Estimated by a model fitted to DFT

surrogate HSE06 predicts that a complex of the Cr_i defect and a single Y atom replacing Zr at nearest-neighbour separation in monoclinic ZrO2 (P21/c) has a pair binding energy at total charge +3 of 0.56 eV.
ML-HSE06 predicts that Al on Ge's site next to interstitial Ni in germanium has a binding energy, neutral complex from neutral partners of 0.46 eV.